rhombohedral I6 K1 Np1 (space group R-3, #148) by ML-r2SCAN+rVV10 -> me* 3.6 m0
NiSi on an AlGaN2 (10-10) substrate by ML-r²SCAN -> interfacial energy 1.62 J/m^2
tetragonal TeO2 (100)/trigonal Si3N4 (10-10), fit 2 by ML-r2SCAN+rVV10 with HSE06 band edges -> valence band discontinuity ΔEv (positive if higher in TeO2) -0.60 eV
monoclinic Ca4 Cl1 Cs1 O12 Pd2 (space group P2/c, #13) by ML-HSE -> estimated band gap 2.67 eV